compound	symmetry	functional	me* [mₑ]
Bi2CaO4	P2/c	ML-r2SCAN+U	0.65
AlCu2BS4	I-4	ML-r2SCAN+rVV10	0.47
Mn2SiSe4	Pnma	ML-r²SCAN	0.85
Cu14P24S18Cl7F7	P63mc	ML-r²SCAN	3.2
N9H16O	P31	ML-r2SCAN+rVV10	1.88
Mo4HoEuRb2O16	Pmn21	ML-r²SCAN	36
MoGdSmO6	Cmce	ML-r²SCAN	2.60
PtGe2F6	C2/c	ML-r2SCAN+rVV10	2.48
SnGe7S8	R3m	ML-HSE06 with spin-orbit coupling where it matters, over all directions	0.42
Co2GeS4	Pmn21	ML-r²SCAN	2.8
BaCaSiS4	P21/m	ML-r²SCAN	0.86
Zn2BaLi2S4	C2/m	ML-r2SCAN+rVV10	0.46
Sc2Si2Bi3S3O10	Pc	ML-r2SCAN+rVV10	1.78
Ti3Cd2O8	C2/m	ML-r²SCAN	1.81
Mo8Bi7Al3O34	P21	ML-r2SCAN+U	4.6
Be2ZnTe3	P63mc	ML-r2SCAN, without spin-orbit coupling	0.47
Sr7ZrB6O18	R-3	ML-r²SCAN	3.4
C22H24Ca2V6O14	P-1	ML-r2SCAN+rVV10	17.3
SrCoF6	R-3	ML-r2SCAN+U	22.3
Tl2CsClF2	P21/m	ML-r2SCAN+rVV10	0.75
CaSrBaSO6	F-43m	ML-r²SCAN	0.57
GaNaSi2O6	I-4	ML-r²SCAN	0.51
HPtS2O8	C2/m	ML-r²SCAN	3.1
SnKCsO3	C2/c	ML-r²SCAN	0.42